Rough figures, taken from calculations and perturbed at random

approximate r2SCAN run on silicon, Si-site N with an adjacent Si vacancy in the -1 charge state, unpaired electrons: 2 finished: migration barrier (in all three dimensions) = 2.49 eV
approximate r2SCAN run on BN, 0 state of interstitially diffusing Ag, hexagonal, unpaired electrons: 1 finished: long-range migration barrier (within the (0 0 1) plane) = 0.29 eV
approximate r2SCAN run on fcc Cu, vacancy-mediated W_Cu (V_Cu partner) finished: migration energy (in all three dimensions) = 1.22 eV
approximate r2SCAN run on AlN in P63mc, interstitially diffusing Ca in charge state +2, wurtzite finished: energy barrier for diffusion (excluding formation) (within the (0 0 1) plane) = 0.51 eV
approximate r2SCAN run on Ta in Im-3m, Cr hopping via vacancies, bcc, on Ta's site, paired with a vacancy of Ta finished: migration barrier (in all three dimensions) = 1.3 eV
approximate r2SCAN run on MgO in Fm-3m, interstitially diffusing Co, q = +1, rock-salt, unpaired electrons: 2 finished: long-range migration barrier (in all three dimensions) = 0.54 eV
approximate r2SCAN run on Rh in Fm-3m, He migration by the interstitial mechanism, fcc finished: diffusion barrier (in all three dimensions) = 0.37 eV
approximate HSE06 run on AlAs in F-43m, Mo in interstitial configuration carrying total charge 0, zinc-blende (remark: At the highest saddle the closed shell isn't the lowest electronic state; If the spin changes on the way, to 4 unpaired electrons, the barrier in r2SCAN could be as low as 2.25 eV; If the spin changes on the way, to 4 unpaired electrons, the barrier in HSE06 could be as low as 2.22 eV; If the spin changes on the way, to 2 unpaired electrons, the barrier in r2SCAN in the smaller cell could be as low as 2.72 eV) finished: activation energy for migration (in all three dimensions) = 3.17 eV
approximate r2SCAN run on CoSi2, In_Co bound to a nearest-neighbour Co vacancy, fluorite-type finished: migration barrier (in all three dimensions) = 3.21 eV
approximate r2SCAN run on zinc-blende CdTe, diffusing N interstitials in charge state 0, unpaired electrons: 1 (remark: The search reached its limit of time before it had tried every likely hop, so a lower path is likelier than usual) finished: migration energy (in all three dimensions) = 1.35 eV
approximate HSE06 run on ZrO2 in P21/c, interstitial copper diffusion, monoclinic, charge +1 finished: migration barrier (within the (1 0 0) plane) = 1.67 eV
approximate HSE06 run on GeO2, interstitially diffusing W carrying total charge +2, α-quartz (remark: r2SCAN's barrier changed by +0.51 eV from the smaller supercell to the larger, so it may not be converged in the cell's size; In r2SCAN a form with the displaced host atom further from the guest, or the host further rearranged, lies up to 0.1 eV below the lowest compact form) finished: migration barrier (along [0 0 1]) = 1.94 eV
approximate r2SCAN run on α-quartz SiO2, F atom at an interstitial site carrying total charge -1 finished: migration barrier (along [0 0 1]) = 0.27 eV
approximate HSE06 run on bulk 2H-MoS2, 0 state of the Pd interstitial finished: hopping barrier for long-range diffusion (within the (0 0 1) plane) = 0.66 eV
approximate r2SCAN run on BeO in P63mc, vacancy-mediated Cu diffusion, wurtzite, on Be's site, paired with a vacancy of Be, charge -2, unpaired electrons: 1 finished: rate-limiting migration barrier (within the (0 0 1) plane) = 1.82 eV
approximate HSE06 run on rhombohedral YOF, mobile interstitial Pd carrying total charge 0 finished: long-range migration barrier (within the (0 0 1) plane) = 1.67 eV
approximate r2SCAN run on HfO2 in P21/c, N migration by the vacancy mechanism, monoclinic, on O's site, paired with a vacancy of O, charge -1 finished: migration barrier (along [0 1 0]) = 3.59 eV
approximate HSE06 run on In2O3 in Ia-3, Ca migration by the vacancy mechanism, bixbyite, on In's site, paired with a vacancy of In, charge -4 (remark: The guest and the vacancy have formal charges of one sign, so they may repel, and be kept together only by the definition) finished: migration barrier (in all three dimensions) = 2.56 eV
approximate HSE06 run on WS2 in P63/mmc, Li in interstitial configuration in the +1 charge state, bulk 2H finished: migration energy (within the (0 0 1) plane) = 0.51 eV
approximate r2SCAN run on GaN in P63mc, Ar migration by the interstitial mechanism, wurtzite, charge 0 finished: diffusion barrier (within the (0 0 1) plane) = 0.75 eV
approximate r2SCAN run on TaN, As_N–V_N complex, WC-type finished: hopping barrier for long-range diffusion (within the (0 0 1) plane) = 4.91 eV
approximate r2SCAN meta-GGA run on rock-salt TiC in Fm-3m, no. 225, diffusion of Ti-site vanadium via Ti vacancies (remark: The search reached its limit of time before it had tried every likely hop, so a lower path is likelier than usual; The C atoms round a vacancy of Ti can bond to each other in many ways, of which a search meets only some) finished: barrier to long-range migration in three dimensions = 5.23 eV
approximate r2SCAN run on ZrSiO4 in I41/amd, migration of interstitial ruthenium, zircon-type, charge +1, unpaired electrons: 1 (remark: If the spin changes on the way, to 3 unpaired electrons, the barrier in r2SCAN could be as low as 1.00 eV; If the spin changes on the way, to 3 unpaired electrons, the barrier in HSE06 could be as low as 1.02 eV) finished: long-range migration barrier (at least along [0 0 1]) = 1.71 eV